Estimates, from a fitted model

For each compound: ML-estimated band gap [eV]; ML-estimated thermal conductivity [W/(m K)]; ML-estimated volume per atom [Å³]
PRb<sub>3</sub>Sc<sub>2</sub>Se<sub>11</sub> = 1.80, 0.72, 29.0
HI<sub>0.9</sub>Se<sub>0.1</sub> = 3.26, 1.06, 26.8
ZnAgP = 0.81, 1.75, 17.21
Ag<sub>2</sub>SnMnS<sub>4</sub> = 1.87, 0.88, 23.4
RbErCdS3 [Cmcm] = 3.21, 1.38, 26.4
Sr<sub>0.95</sub>Ba<sub>0.05</sub>Cu<sub>2</sub>GeS<sub>4</sub> = 2.51, 0.93, 20.9
Ba2As1.67Bi0.33Se5 = 1.31, 0.485, 29.7
PrFe<sub>3</sub>Bi<sub>4</sub>O<sub>12</sub> = 2.18, 1.96, 13.44
Cu<sub>0.7425</sub>Mo<sub>0.0075</sub>Ag<sub>0.2</sub>InTe<sub>2</sub> = 0.96, 1.85, 30.3
Ba<sub>8</sub>Ga<sub>10</sub>B<sub>12</sub>O<sub>41</sub> = 4.59, 2.86, 12.99
NaF0.9Br0.1 = 8.89, 6.1, 14.23
B<sub>0.9</sub>Ga<sub>0.1</sub>Sb<sub>0.25</sub>As<sub>0.75</sub> = 1.58, 82, 15.55
Ge<sub>0.24</sub>Si<sub>0.76</sub> = 1.03, 54, 20.6
TaEuO4 = 4.40, 4.46, 12.57
monoclinic YGeAgTe<sub>4</sub> [P2<sub>1</sub>/c] = 0.58, 0.64, 29.7
cubic HgCr<sub>1.2</sub>Ga<sub>0.8</sub>Te<sub>4</sub> [Fd-3m] = 0.35, 0.76, 28.5